Calculated results with some random noise added

1. diamond-cubic Si [Fd-3m], vanadium interstitial migration, q=+2, unpaired electrons: 3: approximate r2SCAN meta-GGA 3D migration barrier 1.36 eV
2. zinc-blende BN, zinc–vacancy pair moving on the boron sublattice, charge state -4: approximate r2SCAN meta-GGA (remark: The guest and the vacancy have formal charges of one sign, so they may repel, and be kept together only by the definition) 3D migration barrier 3.31 eV
3. Ga2O3 [C2/m], Sc migration by the vacancy mechanism, β-phase, on Ga's site, paired with a vacancy of Ga, charge -3: approximate r2SCAN meta-GGA (remark: r2SCAN's barrier changed by -0.47 eV from the smaller supercell to the larger, so it may not be converged in the cell's size) migration barrier E<sub>m</sub> in the [0 1 0] direction 1.99 eV
4. garnet Al<sub>5</sub>O<sub>12</sub>Y<sub>3</sub> [Ia-3d], K interstitial migration, q=+1: approximate r2SCAN meta-GGA (remark: 1 of the search's elastic bands or relaxations gave no result, which could hide a lower path) 3D migration barrier 0.8 eV
5. Si3N4 [P63/m], He migration by the interstitial mechanism, β-phase, charge 0: approximate HSE06 hybrid DFT migration barrier E<sub>m</sub> in the [0 0 1] direction 0.16 eV
6. hexagonal La<sub>2</sub>O<sub>3</sub> [P-3m1], Mo interstitial migration, q=+2: approximate HSE06 hybrid DFT (remark: The lowest form's or the saddle's largest moves, in the smaller cell and then in HSE06, add up to over 0.8 Å, so HSE06's value is less sure; If the spin changes on the way, to 2 unpaired electrons, the barrier in r2SCAN could be as low as 2.43 eV; If the spin changes on the way, to 2 unpaired electrons, the barrier in HSE06 could be as low as 2.43 eV) migration energy in the (0 0 1) plane 2.66 eV
7. rutile GeO<sub>2</sub> [P4<sub>2</sub>/mnm], Fe interstitial migration, q=+2: approximate r2SCAN meta-GGA (remark: At the highest saddle the closed shell isn't the lowest electronic state; If the spin changes on the way, to 4 unpaired electrons, the barrier in r2SCAN could be as low as 0.62 eV; If the spin changes on the way, to 2 unpaired electrons, the barrier in r2SCAN in the smaller cell could be as low as 1.18 eV) migration barrier E<sub>m</sub> in the [0 0 1] direction 3.13 eV
8. zircon-type O<sub>4</sub>SiZr [I4<sub>1</sub>/amd], He interstitial migration, q=0: approximate r2SCAN meta-GGA migration barrier E<sub>m</sub> in the [0 0 1] direction 0.03 eV
9. bixbyite O<sub>3</sub>Sc<sub>2</sub> [Ia-3], Pd interstitial migration, q=0: approximate r2SCAN meta-GGA 3D migration barrier 1.24 eV
10. fcc Ag [Fm-3m], migration of the Ni<sub>Ag</sub>–Va<sub>Ag</sub> pair: approximate r2SCAN meta-GGA 3D migration barrier 0.87 eV
11. orthorhombic F<sub>3</sub>Y [Pnma], Pd interstitial migration, q=+2, unpaired electrons: 2: approximate HSE06 hybrid DFT (remark: If the spin changes on the way, to 0 unpaired electrons, the barrier in HSE06 could be as low as 1.63 eV) migration barrier E<sub>m</sub> in the [0 1 0] direction 1.81 eV
12. bulk 2H-Se<sub>2</sub>W [P6<sub>3</sub>/mmc], Ga interstitial migration, q=+1: approximate HSE06 hybrid DFT (remark: r2SCAN's barrier changed by -0.13 eV from the smaller supercell to the larger, so it may not be converged in the cell's size) migration energy in the (0 0 1) plane 1.22 eV